Approximate values from a learned model for possibly hypothetical materials (not simulated directly)

At the ML-r2SCAN+rVV10 with HSE06 band edges level, fcc Hf (100) covered by MgTa₂O₆ (101) shows a valence-band edge of the film above that of the substrate of -3.13 eV.